Estimated by a model fitted to DFT

estimated r2SCAN+rVV10 predicts that ZnTiO3(0001) with a Ga(010) overlayer (remark: this method failed a lab check: a work of adhesion's change between two substrates) has an interface separation energy of 0.96 J/m2. estimated r2SCAN+rVV10 predicts that an Ir3Si(001) (I4/mcm)/Bi2Ir2O7(100) (Fd-3m) junction has a work of separation per unit area of 2.3 J/m2. estimated r2SCAN+rVV10 gives a Fe3Al2Si4(021) (Cmcm)/Ir(110) (Fm-3m) junction a work of separation per unit area of 5.06 J/m2. estimated r2SCAN+rVV10 gives a WSi2(110) (I4/mmm)/Zr2InN(0001) (P6_3/mmc) junction a work of separation per unit area of 4.5 J/m2. estimated r2SCAN+rVV10 predicts that a Tl2PtCl6(111) (Fm-3m)/Hf2N2S(0001) (P-3m1) junction has a work of separation per unit area of 0.58 J/m2. estimated r2SCAN+rVV10 predicts that a Ni3P(100) (I-4)/Ge(100) (Fd-3m) junction (remark: this method failed a lab check: work of separation) has a work of separation per unit area of 2.56 J/m2. estimated r2SCAN+rVV10 predicts that Al-ended AlB2(0001) with an Al3Sc(111) overlayer (remark: this method has passed no lab check, and failed one on pairs that react) has an interface separation energy of 2.24 J/m2. estimated r2SCAN+rVV10 predicts that VB(111) with a Ti(0001) overlayer (remark: this method has passed no lab check, and failed one on pairs that react) has an interface separation energy of 5.36 J/m2. estimated r2SCAN+rVV10 predicts that a Cr3C(010) (Pnma)/TaN(11-20) (P-6m2) junction has a work of separation per unit area of 4.96 J/m2. estimated r2SCAN+rVV10 gives a Ba3TiS5(001) (I4/mcm)/PbS(100) (Fm-3m) junction a work of separation per unit area of 0.64 J/m2. estimated r2SCAN+rVV10 gives a Nb4N5(100) (I4/m)/Ba2ZnN2(001) (I4/mmm) junction (remark: this method failed a lab check: work of separation) a work of separation per unit area of 2.09 J/m2. estimated r2SCAN+rVV10 gives an YAg(100) (Pm-3m)/ThSe2(101) (Pnma) junction (remark: this method failed a lab check: work of separation) a work of separation per unit area of 1.67 J/m2. estimated r2SCAN+rVV10 gives a SrO2(001) (I4/mmm)/HfO2(001) (Pbca) junction a work of separation per unit area of 1.39 J/m2. estimated r2SCAN+rVV10 predicts that P63/m PrBr3(10-11) on F-43m CdS(100) has a work of separation per unit area of 0.55 J/m2. estimated r2SCAN+rVV10 gives Fm-3m Pd(100) on I4/mcm Mo2B(001) a work of separation per unit area of 5.43 J/m2. estimated r2SCAN+rVV10 predicts that a Nb2AlC(0001) (P6_3/mmc)/CoGe2(110) (Cmce) junction has a work of separation per unit area of 4.24 J/m2. estimated r2SCAN+rVV10 predicts that a CoPt(001) (P4/mmm)/PtSb(10-10) (P6_3/mmc) junction has a work of separation per unit area of 2.7 J/m2. estimated r2SCAN+rVV10 gives a Tc(10-10) (P6_3/mmc)/TiGa3(101) (I4/mmm) junction a work of separation per unit area of 3.9 J/m2. estimated r2SCAN+rVV10 gives a Ti2O(01-11) (P-3m1)/Ti2N(111) (P4_2/mnm) junction a work of separation per unit area of 4.53 J/m2. estimated r2SCAN+rVV10 predicts that a NiSb(10-10) (P6_3/mmc)/TlInS2(0001) (P6_3/mmc) junction (remark: this method failed a lab check: work of separation) has a work of separation per unit area of 0.48 J/m2. estimated r2SCAN+rVV10 predicts that Pm-3m YAg(100) on R-3m Bi2Se3(0001) (remark: this method failed a lab check: work of separation) has a work of separation per unit area of 3.28 J/m2. estimated r2SCAN+rVV10 gives a ThGe(100) (Fm-3m)/CdS(10-10) (P6_3mc) junction (remark: this method failed a lab check: work of separation) a work of separation per unit area of 1.07 J/m2. estimated r2SCAN+rVV10 gives a TiB2(10-11) (P6/mmm)/NbP(001) (I4_1md) junction a work of separation per unit area of 4.01 J/m2. estimated r2SCAN+rVV10 predicts that a SrPd2(100) (Fd-3m)/RbN3(001) (I4/mcm) junction (remark: this method failed a lab check: work of separation) has a work of separation per unit area of 0.68 J/m2. estimated r2SCAN+rVV10 gives a CoPt(100) (P4/mmm)/SrHfO3(001) (Pnma) junction (remark: this method failed a lab check: work of separation) a work of separation per unit area of 1.49 J/m2. estimated r2SCAN+rVV10 predicts that a PbTi3O7(001) (P2_1/m)/Si3N4(0001) (P6_3/m) junction has a work of separation per unit area of 2.45 J/m2. estimated r2SCAN+rVV10 predicts that a TiAl(101) (P4/mmm)/TiSb2(110) (I4/mcm) junction has a work of separation per unit area of 2.69 J/m2. estimated r2SCAN+rVV10 gives I4/mmm Sr4As2O(001) on Pnma Ca2Si(001) a work of separation per unit area of 0.86 J/m2. estimated r2SCAN+rVV10 predicts that a NiB(010) (Cmcm)/InTe(100) (Fm-3m) junction has a work of separation per unit area of 1.1 J/m2. estimated r2SCAN+rVV10 gives P4/mmm TiAl(101) on P63/mmc Tc(10-11) a work of separation per unit area of 5.27 J/m2. estimated r2SCAN+rVV10 gives a LaZn5(10-10) (P6/mmm)/Li2S(110) (Fm-3m) junction (remark: this method failed a lab check: work of separation) a work of separation per unit area of 1.25 J/m2. estimated r2SCAN+rVV10 predicts that P4/mmm PdHg(110) on I41/amd Sn(100) has a work of separation per unit area of 1.59 J/m2.